Estimates for ideal, clean interfaces

According to ML-r2SCAN+rVV10, Pm-3m YbIn(111) on Pm-3m HoMg(110) has a work of separation of 2 J/m^2.
According to ML-r2SCAN+rVV10, P6/mmm CoSn(0001) on P3112 V6C5(0001) has a work of separation of 5.3 J/m^2.
At the ML-r2SCAN+rVV10 level, Cmcm Pd3S(111) on Cmcm TaB(111) shows a work of separation of 4 J/m^2.
According to ML-r2SCAN+rVV10, cubic LiGa(100) on rhombohedral KNO3(11-20) (remark: this method failed a lab check: work of separation) has a work of separation of 1 J/m^2.
At the ML-r2SCAN+rVV10 level, cubic ScF3(110) on cubic PbTiO3(110) shows a work of separation of 2 J/m^2.
According to ML-r2SCAN+rVV10, rhombohedral GeSb2Te4(0001) on orthorhombic ZnSiN2(010) has a work of separation of 0.4 J/m^2.
According to ML-r2SCAN+rVV10, orthorhombic CuTe(001) on orthorhombic TlAgTe(101) (remark: this method failed a lab check: work of separation) has a work of separation of 0.3 J/m^2.
According to ML-r2SCAN+rVV10, tetragonal MoB(001) on cubic BP(100) (remark: this method failed a lab check: work of separation) has a work of separation of 4.5 J/m^2.
At the ML-r2SCAN+rVV10 level, I41md NbAs(001) on P63/mmc Mo2GaC(0001) shows a work of separation of 5 J/m^2.
At the ML-r2SCAN+rVV10 level, Pm-3m Cu3Au(100) on P63/mmc Sr(10-10) shows a work of separation of 2.1 J/m^2.
At the ML-r2SCAN+rVV10 level, I4/mmm Ba2ZrO4(001) on Pm-3m Mg3NF3(100) shows a work of separation of 2.1 J/m^2.
According to ML-r2SCAN+rVV10, tetragonal Mo2B(001) on cubic Ba2MgWO6(100) (remark: this method failed a lab check: work of separation) has a work of separation of 3.3 J/m^2.
At the ML-r2SCAN+rVV10 level, tetragonal Sn(101) on tetragonal IrO2(101) shows a work of separation of 2.5 J/m^2.
At the ML-r2SCAN+rVV10 level, Pm-3m ZrIr3(100) on Fm-3m Pd(111) shows a work of separation of 4.9 J/m^2.
At the ML-r2SCAN+rVV10 level, cubic BN(111)B on cubic C(111) shows a work of separation of 5 J/m^2.
At the ML-r2SCAN+rVV10 level, orthorhombic MoP2(010) on orthorhombic BaBr2(101) (remark: this method failed a lab check: work of separation) shows a work of separation of 0.4 J/m^2.
According to ML-r2SCAN+rVV10, rock salt-structured TaC(110) with a Pt(001) overlayer (remark: this method has passed no lab check, and failed one on pairs that react) has a work of separation of 5 J/m^2.
At the ML-r2SCAN+rVV10 level, Pnma LaYO3(100) on Fm-3m GeTe(110) shows a work of separation of 1 J/m^2.
At the ML-r2SCAN+rVV10 level, trigonal Ti6O(0001) on tetragonal CuGaSe2(101) (remark: this method failed a lab check: work of separation) shows a work of separation of 2.7 J/m^2.
At the ML-r2SCAN+rVV10 level, cubic Co2FeAl(110) on cubic YPt3(110) shows a work of separation of 4.6 J/m^2.
According to ML-r2SCAN+rVV10, P42/ncm AuI(001) on P-4m2 Si3Ge(210) [diamond structure (310)] has a work of separation of 0.4 J/m^2.
At the ML-r2SCAN+rVV10 level, cubic NiMnSb(111) on monoclinic Nb6C5(11-1) shows a work of separation of 3.5 J/m^2.
At the ML-r2SCAN+rVV10 level, cubic Nb3Sn(110) on tetragonal TiAl3(112) shows a work of separation of 4 J/m^2.
According to ML-r2SCAN+rVV10, Y-terminated aluminium diboride-structured YB2(11−21) with a TiN(001) overlayer (remark: this method has passed no lab check, and failed one on pairs that react) has a work of separation of 1.2 J/m^2.